ML-TASK predicts that NaGeIO6 [P312] has an estimated E<sub>g</sub> of 4.01 eV.
ML-r²SCAN predicts that LiYb<sub>2</sub>Y<sub>3</sub>In<sub>4</sub>Cu<sub>4</sub>Ge<sub>4</sub> [P-4m2] has an estimated E<sub>g</sub> of 0.00 eV.
ML-r2SCAN+rVV10 predicts that Y<sub>15</sub>Sn<sub>3</sub>Ge<sub>9</sub>Te<sub>14</sub> [Cccm] has an estimated E<sub>g</sub> of 0.00 eV.
ML-r²SCAN gives AcAgBiSb<sub>3</sub>O<sub>11</sub> [P23] an estimated E<sub>g</sub> of 1.39 eV.
ML-r²SCAN gives Cu<sub>2</sub>Be<sub>2</sub>GeO<sub>5</sub> [P-1] an estimated E<sub>g</sub> of 1.19 eV.
ML-r²SCAN gives Ir<sub>6</sub>ZnGa<sub>5</sub> [Immm] an estimated E<sub>g</sub> of 0.00 eV.
ML-r2SCANh gives Sr<sub>4</sub>P<sub>2</sub>Se [I-42d] an estimated E<sub>g</sub> of 2.48 eV.
ML-r2SCAN+rVV10 predicts that NaSn<sub>2</sub>O<sub>3</sub>(OH)<sub>3</sub> [P1] has an estimated E<sub>g</sub> of 3.28 eV.
ML-r²SCAN predicts that Cu5Pd [Cm] has an estimated E<sub>g</sub> of 0.00 eV.
ML-r²SCAN gives PtBiMg<sub>2</sub> [Fm-3m] an estimated E<sub>g</sub> of 0.00 eV.
ML-r2SCAN+rVV10 gives CAsO<sub>4</sub> [Pna2<sub>1</sub>] an estimated E<sub>g</sub> of 4.37 eV.
ML-r²SCAN gives Pd<sub>4</sub>Pt<sub>3</sub>Cu [C2/m] an estimated E<sub>g</sub> of 0.00 eV.